SmRuGe5 in I4/mcm / ML-r2SCAN / formation energy: -0.34 eV/atom
Sr3Ca6Ti5Pd4Rh4 in P4/mmm / ML-r2SCAN / formation energy: -0.51 eV/atom
TiPdCu3 in P2_1/m / ML-r2SCAN / formation energy: -0.22 eV/atom
CaHo2Al2SiN6 in I-42m / ML-r2SCAN / formation energy: -1.60 eV/atom
YbPt3Ge2 in Imma / ML-r2SCAN / formation energy: -0.79 eV/atom
NiSi2O5 in P-1 / ML-r²SCAN+U / formation energy: -2.60 eV/atom
Ca3TlCr3Fe4 in F222 / ML-r2SCAN / formation energy: 0.18 eV/atom
LiSc(SeO4)2 in C2/m / ML-r2SCAN / formation energy: -1.61 eV/atom
La2Mg4CuBi2Pd10 in P2/m / ML-r2SCAN / formation energy: -0.63 eV/atom
Y6HfFe3C2Se9 in C2/m / ML-r2SCAN / formation energy: -1.44 eV/atom
RbIn3TeSe4 in Fmmm / ML-r²SCAN+rVV10 / formation energy: -0.81 eV/atom
CaMn(SO4)2 in C2/m / ML-r²SCAN+U / formation energy: -2.14 eV/atom
CsLiCdTe2 in Cccm / ML-r²SCAN+rVV10 / formation energy: -1.05 eV/atom
BiSiSe in P2_1/m / ML-r²SCAN+rVV10 / formation energy: -0.15 eV/atom
W5O12F2 in Cmmm / ML-r2SCAN / formation energy: -2.31 eV/atom
KCs2AcBr6 in R3 / ML-r²SCAN+rVV10 / formation energy: -2.15 eV/atom
K3Rb5NaBiAs2 in P-3m1 / ML-r²SCAN+rVV10 / formation energy: -0.49 eV/atom
Ti9InC3S2N5 in P-3m1 / ML-r2SCAN / formation energy: -1.49 eV/atom
Sc4ZrAsS2 in P2/m / ML-r2SCAN / formation energy: -1.47 eV/atom
BaNbF7 in P2_1/m / ML-r2SCAN / formation energy: -3.74 eV/atom
Ag2ZnIn2S5 in I-42d / ML-r2SCAN / formation energy: -0.64 eV/atom
V3CuPt3W4 in P4/mmm / ML-r2SCAN / formation energy: -0.26 eV/atom
Cs4Eu2Cd4SiSn2Se12 in Cc / ML-r²SCAN+rVV10 / formation energy: -1.14 eV/atom
Lu6Ta2Al2SbC11 in Amm2 / ML-r2SCAN / formation energy: -0.51 eV/atom